Machine-learning estimates, not calculations

According to ML-predicted r2SCAN+rVV10, a tetragonal Nb3Si2(110)/tetragonal Hf3Si2(110) junction has a work of separation of 5.5 J/m². At the ML-predicted r2SCAN+rVV10 level, a CrB-type NiB(111)/monoclinic Ni3Sn4(100) junction shows a work of separation of 2.71 J/m².